Calculated results with some random noise added

1. monoclinic ZrO2 (P21/c), Ga–Hf complex (Ga_Zr–Hf_Zr): approximate DFT-HSE06 (remark: the host may rearrange around Ga_Zr–Hf_Zr(+1); the host may rearrange around Ga_Zr–Hf_Zr(+2)) transition level above valence band (+2/+1) 0.45 eV